ML-r2SCAN predicts that NiCo$_{3}$Si (Cmcm) has a hydrostatic bulk modulus of 222 GPa. ML-r2SCAN predicts that Y$_{5}$LaMg$_{4}$ (P4/mmm) has a hydrostatic bulk modulus of 41 GPa.